1. a-SiO2-La2O3-Y2O3 (molar ratio 73.4:20.3:6.3): ML-r2SCAN+rVV10 (remark: a learned potential made the glass) density 4.15 g/cm³
2. Eu2P4O12·6H2O (P-1): ML-DFT (r2SCAN) mean electron mass 8.3 m_e
3. Ho3N2 (P42/mnm), (100) surface: ML-DFT (r2SCAN) work function 2.85 eV
4. amorphous Y0.8Al0.2O1.5 on GaN: ML-r2SCAN with hybrid band edges (remark: a learned potential made the glass; this method failed a lab check) electron barrier 1.60 eV
5. SrTe(100)/Na2O(110) junction: ML-r2SCAN+rVV10 (remark: this method failed a lab check) work of separation 0.57 J/m²
6. GaP(110)/Cs2TeCl6(110) heterostructure: ML-r2SCAN+rVV10 with HSE06 band edges valence offset (film less substrate) 1.95 eV
7. Ag2CuPSe4 (I-4, No. 82), Cu-on-Se antisite defect: ML-hybrid DFT (HSE06) (remark: further charges may be stable) transition level above valence band (0/-1) 0.87 eV
8. HgZrF6 (01-12) (R-3, No. 148): ML-r2SCAN+rVV10 surface energy 0.34 J/m2
9. FeGaTeO6 (0001) (P-31c, No. 163): ML-r2SCAN+U ionization energy 8.36 eV
10. YZr2Pt3Sn2Bi (Imm2), (010) surface: ML-DFT (r2SCAN) surface energy 1.56 J/m2
11. K2PtCl4(201)/CuInSe2(103) heterostructure: ML-r2SCAN+rVV10 with HSE06 band edges valence offset (film less substrate) -1.58 eV
12. SrLaAuSe2S (Cmcm, No. 63): ML-r2SCAN+rVV10 bulk modulus 55 GPa
13. AuLi8In15Ge8As32 (I-4, No. 82): ML-hybrid DFT (HSE06) estimated band gap 0.32 eV
14. a-SiO2/a-HfO2 (oxide layer: 75% Pm + 25% Pa): ML-DFT (r2SCAN) (remark: a learned potential made the glass; this method failed a lab check; the HfO2 is largely crystalline) threshold shift -0.377 V
15. Nb3Te(100) contact on HfSe2(0001): ML-r2SCAN+rVV10 with HSE06 band edges (remark: this method failed a lab check) electron barrier 0.19 eV
16. potassium fluoride (P-43m, No. 215): ML-DFT (r2SCAN) electronic permittivity by r2SCAN 1.95
17. K2NaGaAs2 (Ibam), (130) surface: ML-DFT (r2SCAN) ionization energy 2.83 eV
18. KTiRu2O6 (Cmcm): ML-DFT (r2SCAN) bulk modulus 62 GPa
19. Ca2YW2O9 (Cc, No. 9): ML-DFT (r2SCAN) hole mass 9.0 m_e
20. Fm-3m Al(111) on P-43m Cu3TaTe4(100): ML-r2SCAN+rVV10 (remark: this method failed a lab check) work of separation 0.78 J/m²
21. cubic C(100)/RbYS2(10-14) heterostructure, fit 2: ML-r2SCAN+rVV10 with HSE06 band edges valence offset (film less substrate) 0.66 eV
22. hafnium metal (P6_3/mmc, No. 194), dilute As dopant: ML-DFT (r2SCAN) heat of solution from its element -0.75 eV
23. SrLa3Te4 (Cmmm, No. 65), neutral Te vacancy, Te-rich: ML-DFT (r2SCAN) defect formation energy 4.45 eV
24. Ho2HgO4 (C2/m, No. 12): ML-DFT (r2SCAN) shear modulus 52 GPa